Surrogate-model predictions

Formula & Symmetry & System & Method & Remark & Result \\
\hline
HfO2 & Pca21 & B on Hf's site next to Mn on Hf's site & ML-predicted DFT-HSE06 & shallow levels aren't counted & (3−/4−) thermodynamic transition level above the valence band edge 4.87 eV \\
sphalerite TeZn & - & defect pair of Zn-site Ga and Te-site Br & surrogate DFT-HSE06 & shallow levels aren't counted & (2+/0) thermodynamic transition level above the valence band edge 1.51 eV \\
α-quartz GeO2 & P3121, No. 152 & defect pair of O-site S and Ge-site Ga & ML-DFT-HSE06 & shallow levels aren't counted & (0/−) thermodynamic transition level above the valence band edge 2.73 eV \\
baddeleyite (O2Zr) & - & defect pair of a vanadium interstitial and Zr-site Mn & ML-estimated DFT-HSE06 & shallow levels aren't counted & (4+/3+) thermodynamic transition level above the valence band edge 0.48 eV \\
4H-CSi & - & defect pair of a N interstitial and C-site Mg & estimated DFT-HSE06 & shallow levels aren't counted & (+/0) thermodynamic transition level above the valence band edge 1.34 eV \\
alpha-quartz O2Si & - & defect pair of an O-on-Si antisite and Si-site Mg & ML-DFT-HSE06 & shallow levels aren't counted & (2+/+) thermodynamic transition level above the valence band edge 0.58 eV \\
alpha-Al2O3 & R-3c & Sn on Al's site next to interstitial Cu & ML-DFT-HSE06 & shallow levels aren't counted & (3+/2+) thermodynamic transition level above the valence band edge 2.14 eV \\
c-In2O3 & - & defect pair of a F interstitial and In-site Be & ML-estimated DFT-HSE06 & shallow levels aren't counted & (0/−) thermodynamic transition level above the valence band edge 1.37 eV \\